According to ML-DFT-r2SCAN, Zn2Ge (Fm-3m) has a r2SCAN gap without SOC of 0.2 eV.

At the ML-DFT-r2SCAN level, Sr3GaAs3 (P63/m) shows a r2SCAN gap without SOC of 1.0 eV.

According to ML-DFT-r2SCAN, C26H18F6Nb2O2 (P-1) has a r2SCAN gap without SOC of 1.8 eV.

At the ML-DFT-r2SCAN level, KCd2AcF8 (I-4m2) shows a r2SCAN gap without SOC of 4.9 eV.